Rough figures, taken from calculations and perturbed at random.

The metastable (3-/2-) thermodynamic transition level below the conduction band edge obtained with approximate hybrid DFT (HSE06) for the Mg–Sc complex (Mg_Zr–Sc_Zr) in monoclinic zirconia (P2₁/c, #14) is 4.2 eV.
If approximate DFT (r2SCAN) is used for the C–Hf complex (C_Al–Hf_Al) in α-alumina, the resulting binding energy of the complex for C_Al⁺ + Hf_Al⁺ → (C_Al–Hf_Al)²⁺ (positive means attraction) is about 0.34 eV.
The approximate r²SCAN+rVV10 with HSE06 band edges value of the conduction band lineup (MoTeSe measured from SnS₂) for 1L-MoTeSe/1L-SnS₂ is about 1.03 eV.
The table lists the approximate hybrid DFT (HSE06) metastable (+/2+) thermodynamic transition level below the conduction band edge for the Al–Al complex (Al_Hf–Al_Hf) in monoclinic hafnium oxide (remark: the host may rearrange around Al_Hf–Al_Hf(+2); a lower state of Al_Hf–Al_Hf(+2) may be missing) as 4.38 eV.
With exchange and correlation described by approximate HSE06 with spin–orbit coupling, the conduction band lineup (CdS₀.₄₃₇₅Se₀.₅₆₂₅ measured from Hg₀.₅₆₂₅Zn₀.₄₃₇₅Se) for a HgZnSe (Hg content 56.25%)/CdSSe (Se content 56.25%) heterostructure, coherently strained to (001)-oriented CdS₀.₄₃₇₅Se₀.₅₆₂₅ is 0.6 eV.
Q: What is the approximate hybrid DFT (HSE06) (-/0) thermodynamic transition level below the conduction band edge for a vacancy of C next to a vacancy of Si in 3C-SiC (F-43m)? A: about 0.38 eV.
Checked the approximate r²SCAN with HSE06 band edges electron barrier height for Fe on AlGaAs2(001) (remark: this method failed a lab check: a barrier's change between two contacts on one III–V crystal; this method failed a lab check: a barrier's change between two nitrides or other such compounds on Si or Ge) and got about 0.86 eV.
If approximate DFT (r2SCAN) is used for the N–Ti complex (N_O–Ti_Hf) in ferroelectric orthorhombic hafnium oxide, the resulting (2-/-) thermodynamic transition level above the valence band edge is 4.09 eV.
The short answer is that the approximate DFT (r2SCAN) binding energy of the complex for Ge_Ga⁺ + V_Ga²⁻ → (Ge_Ga–V_Ga)⁻ (positive means attraction) for the Ge–vacancy complex (Ge_Ga–V_Ga) in wurtzite gallium nitride is 1.1 eV.
We consider tetragonal FeF₂(001) on cubic TbNiSb(100) (remark: 4f levels left out), for which the approximate r²SCAN+rVV10 with HSE06 band edges conduction band lineup (FeF₂ measured from TbNiSb) is 1.7 eV.
Note that the approximate hybrid DFT (HSE06) metastable (-/0) thermodynamic transition level below the conduction band edge for the O self-interstitial (Oᵢ) in C-type yttrium oxide is about 3.6 eV.
